crystal & space group & theory & ideal PCE at 0.5 μm absorber thickness (direct transitions only) [%] \\
\hline
Tl$_2$U$_3$O$_{20}$N$_4$ & P$\bar{1}$, No. 2 & ML-r2SCAN shifted to the HSE06 gap+SOC & 0 \\